Estimates, from a fitted model

Table. ML-estimated forbidden gap [electronvolts].
Li3CdBi3Se6S: 0.87
FeYTeO: 1.22
Al0.53Ga0.4As0.6P0.47: 2.02
La0.1Ce3.9Te7: 0.57
Sm2Ge0.1Si1.9O7: 6.45
Zr2YKO6: 5.18
Cd5B2.7Dy0.3BrO9: 3.22
Cs0.75K0.25NaSi2O5: 6.47
ZnCa5O6: 5.56
tetragonal Cu2ZnSn0.52Si0.48S4 (I-4, tetragonal): 1.98
NbSF3: 2.60
La0.8Y0.2AlO3: 6.11
Tl2ZnSn0.61Ge0.39S4: 2.15
Mg4GeN4: 3.31
Sn3FeKN3: 1.01
hexagonal MgSb2S (P6_3/mmc, hexagonal): 0.88
Ni2GaClO3: 3.40
Li4TePb3I12: 1.66
HgS0.8Te0.2: 0.61
InLaBa2S5: 3.00
Ta2Li3Tl3S8: 2.21
Si0.95Sn0.05Se2: 1.89
Zn3Ti3Na26SiAs16: 1.05
GaBiTe3O9: 3.54
Pr0.6Sc1.4S3: 1.86
Ba2.97Sr0.03MgTa2O9: 4.29
Ru0.61Cr0.39O2: 0.25
rhombohedral Ag2Cr3GeS8 (R-3m, rhombohedral): 1.16
CrSiS3: 1.65
MgFeSeO: 1.91
Gd2SeTe2: 0.98
Al0.75Tl1.25GeAs2O6 (P-3): 3.50